{"formula": "Rb₄OF₂", "sg": "Pbam, no. 55", "xc": "ML-r2SCAN+rVV10", "hole mass [m_e]": 7.9}
{"formula": "MgCl₂O₈ (2L)", "xc": "ML-r2SCAN+rVV10", "remark": "this method failed a lab check", "work of separation [J/m²]": 0.224}